## BeAs2 in C2/c, V on As's site
ML-HSE06 results
remark: further charges may be stable
trap level E_t − E_v (0/-): 0.45 eV